Calculated results with some random noise added

Q: What does approximate HSE06 give for substitutional carbon on the oxygen site neighboring substitutional scandium on the zirconium site in monoclinic ZrO2 (P2_1/c) (remark: C_O–Sc_Zr(+3) has rearranged away from the named sites)?
A: The (+3/+5) charge transition level above the VBM is 2.3 eV.

Q: What does approximate HSE06 give for substitutional scandium on the magnesium site neighboring the oxygen vacancy in rock-salt MgO?
A: The (+2/+3) charge transition level above the VBM is 2.37 eV.

Q: What does approximate HSE06 give for the oxygen vacancy neighboring the oxygen vacancy in quartz (SiO2) (P3_221) (remark: at or just beyond a band edge in HSE06)?
A: The (-2/-1) charge transition level above the VBM is 7.98 eV.

Task: estimate the approximate r²SCAN result for interstitial zirconium diffusion in HfO2 (P2_1/c) (monoclinic, charge state +2).
Answer: migration energy along [1 0 1] 2.08 eV